KSc2SbSe6 [P-31m] was studied in ML-r2SCAN, where its bulk elastic modulus equals 23.2 GPa.
Within ML-r2SCAN, orthorhombic Mg$_3$Ga$_{11}$ [Immm] is found to have a bulk elastic modulus of 59 GPa.
monoclinic Sc$_2$NiGe$_6$AuC$_4$ [C2] was studied in ML-r2SCAN, where its bulk elastic modulus equals 115 GPa.
Within ML-r2SCAN, orthorhombic P$_3$OsN$_3$ [Cmcm] is found to have a bulk elastic modulus of 216 GPa.
rhombohedral LaCuIn$_2$ [R-3] was studied in ML-r2SCAN, where its bulk elastic modulus equals 66 GPa.
Within ML-r2SCAN, tetragonal LaTiIr$_2$Al [I-4m2] is found to have a bulk elastic modulus of 141 GPa.
Within ML-r2SCAN, orthorhombic Tm$_2$Ir$_2$Cu [Immm] is found to have a bulk elastic modulus of 146 GPa.
Within ML-r2SCAN, monoclinic Ba$_4$Sr$_4$Ca$_3$ [C2/m] is found to have a bulk elastic modulus of 11.2 GPa.
rhombohedral BiSb [R3m] was studied in ML-r2SCAN+rVV10, where its bulk elastic modulus equals 39.3 GPa.
Within ML-r2SCAN+rVV10, ThMgAsN [P21/c] is found to have a bulk elastic modulus of 86 GPa.
Within ML-r2SCAN+rVV10, rhombohedral Cs$_2$K$_2$FeCo$_3$S$_8$ [R-3] is found to have a bulk elastic modulus of 26.6 GPa.
monoclinic CoAuBa$_4$ [C2/m] was studied in ML-r2SCAN+rVV10, where its bulk elastic modulus equals 12.4 GPa.
tetragonal Mg$_2$Ni$_5$WRu$_2$ [P4/mbm] was studied in ML-r2SCAN, where its bulk elastic modulus equals 187 GPa.
Within ML-r2SCAN+rVV10, rhombohedral Al$_3$In$_4$Ga$_3$Sb$_{10}$ [R-3] is found to have a bulk elastic modulus of 49.4 GPa.
Hf2RuSi2 [C2/m] was studied in ML-r2SCAN, where its bulk elastic modulus equals 183 GPa.
Within ML-r2SCAN+rVV10, Na2TaMnCl4O5 [Pmn21] is found to have a bulk elastic modulus of 29.3 GPa.